Approximate values: calculated results with some random noise added.

Note that the approximate r²SCAN+rVV10 with HSE06 band edges electron barrier from the substrate into the film for the monoclinic ZnSiO3 (110)/monoclinic ZnWO4 (010) heterointerface is about 0.81 eV.
The short answer is that the approximate r²SCAN+rVV10 with HSE06 band edges electron barrier from the substrate into the film for the orthorhombic Ba2ZnBi2 (010)/cubic In2O3 (100) heterointerface is about 1.80 eV.
The approximate r²SCAN+rVV10 with HSE06 band edges prediction for the electron barrier from the substrate into the film of the tetragonal Ba2OTe (001)/tetragonal Ga2AsP (001) [zincblende (100)] heterointerface is 0.0 eV.
With exchange and correlation described by approximate r²SCAN+rVV10 with HSE06 band edges, the electron barrier from the substrate into the film for the cubic TiCoSb (100)/tetragonal Cu2ZnGeSe4 (001) heterointerface is about 0.2 eV.
This section concerns the cubic SiGe (110)/rhombohedral Bi2Te3 (0001) heterointerface, whose electron barrier from the substrate into the film in approximate r²SCAN+rVV10 with HSE06 band edges is 1.81 eV.
Using approximate r²SCAN+rVV10 with HSE06 band edges, we find that the electron barrier from the substrate into the film for C2/m AlNbO4(110) on Fm-3m PbSe(110) is 1.89 eV.
Approximate r²SCAN+rVV10 with HSE06 band edges electron barrier from the substrate into the film for the cubic BP (110)/tetragonal HfO2 (100) heterointerface: about -0.66 eV.
For the electron barrier from the substrate into the film for the InSe (0001) (P-6m2)/tetragonal PbTiO3 (100) heterointerface, the approximate r²SCAN+rVV10 with HSE06 band edges value is -1.1 eV.
